Machine-learning estimates, not calculations

## Co(0001) [P6_3/mmc]/SrZrN2(10-14) [R-3m] interface
estimated r²SCAN+rVV10 results
remark: this method failed a lab check: work of separation
W_sep: 1.18 J m⁻²

## ThP(100) [Fm-3m]/KErTe2(10-14) [R-3m] interface
estimated r²SCAN+rVV10 results
remark: this method failed a lab check: work of separation
W_sep: 0.77 J m⁻²